crystal	method	remark	E_form [eV atom⁻¹]
amorphous Ta52Te48 oxynitride with 5% N	ML-DFT-r2SCAN	a learned potential made the glass	-2.2
GeSiSbSeS glass (atomic ratio Ge:Si:Sb:Se:S = 22:5:22:15:36)	ML-r2SCAN+D3	a learned potential made the glass	-0.2
GeSiTeSe glass (atomic ratio Ge:Si:Te:Se = 31:19:25:25)	ML-r2SCAN+D3	a learned potential made the glass	0.0
amorphous Ge22Si14As12Se21S31	ML-r2SCAN+D3	a learned potential made the glass	-0.3
Mg16.3Sr14.6Ta10.9O58.2 glass	ML-DFT-r2SCAN	a learned potential made the glass	-3.0
amorphous Si23Ge15S16Te40Se6	ML-r2SCAN+D3	a learned potential made the glass	-0.1
amorphous Y69Sb31 oxide	ML-DFT-r2SCAN	a learned potential made the glass	-3.0
GaSbSeS glass (atomic ratio Ga:Sb:Se:S = 9:43:21:27)	ML-r2SCAN+D3	a learned potential made the glass	-0.2
GaGeSe glass (atomic ratio Ga:Ge:Se = 14:24:62)	ML-r2SCAN+D3	a learned potential made the glass	-0.3
GeSiSe glass (atomic ratio Ge:Si:Se = 30:14:56)	ML-r2SCAN+D3	a learned potential made the glass	-0.2
amorphous As27Sb27Ga7Se39	ML-r2SCAN+D3	a learned potential made the glass	-0.1
amorphous La47Al28Sb25 oxide	ML-DFT-r2SCAN	a learned potential made the glass	-3.0
SiAsTe glass (atomic ratio Si:As:Te = 12:13:75)	ML-r2SCAN+D3	a learned potential made the glass	0.1
Si37Sb15Te48 glass (at.%)	ML-r2SCAN+D3	a learned potential made the glass	0.0
Si–Al–O–N glass (29.7 at.% Si, 7 at.% Al, 50.7 at.% O and 12.7 at.% N)	ML-DFT-r2SCAN	a learned potential made the glass	-2.5
GeSbTe glass (atomic ratio Ge:Sb:Te = 13:16:71)	ML-r2SCAN+D3	a learned potential made the glass	0.0
amorphous Sb60Al29Ta11 oxide	ML-DFT-r2SCAN	a learned potential made the glass	-2.3
amorphous Ge5Se8Te87	ML-r2SCAN+D3	a learned potential made the glass	0.1
AsTeSe glass (atomic ratio As:Te:Se = 23:56:21)	ML-r2SCAN+D3	a learned potential made the glass	0.1
amorphous Al61As26Sr13 oxide	ML-DFT-r2SCAN	a learned potential made the glass	-2.9
Si–Al–O–N glass (19.9 at.% Si, 17.6 at.% Al, 55 at.% O and 7.5 at.% N)	ML-DFT-r2SCAN	a learned potential made the glass	-2.7
GaGeS glass (atomic ratio Ga:Ge:S = 18:13:69)	ML-r2SCAN+D3	a learned potential made the glass	-0.4
Si23.7Ta4.7Al5O66.6 glass	ML-DFT-r2SCAN	a learned potential made the glass	-2.9
amorphous Si49Al34Sc9Ta8 oxynitride with 6% N	ML-DFT-r2SCAN	a learned potential made the glass	-2.9